Ti3Ca4 (space group I4/mmm) was studied in ML-r2SCAN, where its elastic stiffness C44 equals 26.6 GPa.

As<sub>2</sub>F<sub>12</sub>MnO<sub>4</sub>Se<sub>2</sub> (space group Fdd2, #43) was studied in ML-r2SCAN+U and HSE06, where its elastic stiffness C44 equals 8.0 GPa.

CaRuBi (space group Ima2) was studied in ML-r2SCAN, where its elastic stiffness C44 equals 34.6 GPa.

Within ML-r2SCAN, Cu<sub>2</sub>GeS<sub>3</sub>SeSr (space group P1, #1) is found to have an elastic stiffness C44 of 22.0 GPa.